an Au5Sn/InAlAs2(110) Schottky junction was studied in ML-r2SCAN, where its interface energy equals 0.29 J/m².

a MoNi3/BP(001) Schottky junction was studied in ML-r2SCAN, where its interface energy equals 1.14 J/m².

a Lu/InAlP2(001) Schottky junction was studied in ML-r2SCAN, where its interface energy equals -2.74 J/m².

a LaZn5/InAs(100) Schottky junction was studied in ML-r2SCAN, where its interface energy equals -0.08 J/m².

ZrSi on β-Ga2O3(100) was studied in ML-r2SCAN, where its interface energy equals -1.94 J/m².

a PdSi/CdZnTe2(001) Schottky junction was studied in ML-r2SCAN, where its interface energy equals 0.68 J/m².

Within ML-r2SCAN, a Ni2Ge/Si(111) Schottky junction, with segregated S is found to have an interface energy of 0.09 J/m².

Within ML-r2SCAN, Yb3Ge5 on InP(001) is found to have an interface energy of 0.16 J/m².

Within ML-r2SCAN, a LaPt2/c-BN(110) Schottky junction is found to have an interface energy of 3.32 J/m².

a Ta2Ni/In2AsP(001) Schottky junction was studied in ML-r2SCAN, where its interface energy equals 0.30 J/m².

a VAu2/β-Ga2O3(001) Schottky junction was studied in ML-r2SCAN, where its interface energy equals 0.75 J/m².

ZrGe2 on SiGe(001) was studied in ML-r2SCAN, where its interface energy equals 0.96 J/m².